Estimates for ideal, clean interfaces

| Crystal | Theory | Remark | Work of separation [J/m²] |
|---|---|---|---|
| anti-rutile-type Ti₂N(111)–CuZn(110) interface | ML-estimated r2SCAN+rVV10 | this method has passed no lab check, and failed one on pairs that react | 2.56 |
| TiGe₂(111)/InGaAs₂(100) [zincblende (110)] junction | ML-estimated r2SCAN+rVV10 | this method failed a lab check: work of separation | 0.96 |
| LaYO₃(100)/RuIn₃(101) junction | ML-estimated r2SCAN+rVV10 | - | 1.06 |
| Cr₂AlC(101̄0)/Cr(100) junction | ML-estimated r2SCAN+rVV10 | - | 2.83 |
| Im-3m Li(110) on Fd-3m ScNi2(111) | ML-estimated r2SCAN+rVV10 | - | 2.24 |
| In(101)/V₃Ge(100) junction | ML-estimated r2SCAN+rVV10 | - | 2.4 |
| Fd-3m LaRh2(111) on I4/mcm CoSn2(100) | ML-estimated r2SCAN+rVV10 | - | 2.81 |
| NbB₂(101̄1)/MgB₂(101̄0) junction | ML-estimated r2SCAN+rVV10 | - | 3.32 |